Na3Am9O3(BO3)8 [P-62m, No. 189] (T = 300 K) was studied in ML-DFT (r2SCAN), where its isotopically pure lattice thermal conductivity equals 1.84 W/(m K).
Within ML-r²SCAN+rVV10, amorphous Si47B30As23 oxide (remark: a learned potential made the glass) is found to have a density of 2.56 g/cm³.
Li3MgY4Co5Ge5 [Imm2, No. 44] was studied in ML-r²SCAN+rVV10, where its shear modulus equals 53 GPa.
Within ML-r²SCAN+rVV10, TlInPaCl6 [P-31c, No. 163] (temperature: 300) is found to have a mean lattice thermal conductivity with one isotope of each element at 300 K by the Boltzmann equation in r2SCAN of 0.45 W/(m K).
the cubic AlP(110)/orthorhombic InI(010) heterointerface was studied in ML-r²SCAN+rVV10 with HSE06 band edges, where its valence offset (film less substrate) equals -0.76 eV.
Within ML-DFT (r2SCAN), a Bi3Tc/HfO2 gate stack (remark: a learned potential made the glass; this method failed a lab check) is found to have an effective work function of 4.33 eV.
the Ca0.5Pb0.5Zr0.5Hf0.5O3–SrHfO3 heterointerface, (001) orientation, at the in-plane lattice constant of LaSc0.5In0.5O3 was studied in an ML model of a dielectric-dependent hybrid+SOC (remark: this method failed a lab check), where its hole barrier from the first layer into the second equals 1.44 eV.
Au14ZnIn [P4/mmm] was studied in ML-DFT (r2SCAN), where its plasma frequency equals 7.36 eV.
The (1-11) surface plane of C12As4N12ClF31 [P1, No. 1] was studied in ML-r²SCAN+rVV10, where its surface energy equals 0.11 J/m².
melt-quenched amorphous Ba27.1Hf8.1Ti7.2O57.6 was studied in ML-r²SCAN with HSE06's shift (remark: a learned potential made the glass; this method failed a lab check), where its predicted Tauc gap equals 4.62 eV.
Within ML-DFT (r2SCAN), Sc4TaV3Co8Sb8 [P-4, No. 81] is found to have a predicted band gap of 0.82 eV.
the InSe monolayer/Ir(110) interface was studied in ML-r²SCAN+rVV10, where its unrelaxed work of separation equals 2.06 J/m².
A neutral Se vacancy defect (v(Se)) in Bi3SbSe3 [P21/m, No. 11] (Se-rich regime) was studied in ML-DFT (r2SCAN), where its formation energy equals 1.50 eV.
Within ML-DFT (r2SCAN), the (112) surface plane of Ca2Fe2Si6Pt5S [I-42m, No. 121] is found to have a work function of 4.33 eV.
Within ML-DFT (r2SCAN), melt-quenched amorphous Hf15.3Al7.5Si6.4La6.4O64.3 (remark: a learned potential made the glass) is found to have a static dielectric constant of 14.7.
Within ML-DFT (r2SCAN), Cr2Pd9Te [P4/mmm, No. 123] is found to have a plasma frequency of 2.87 eV.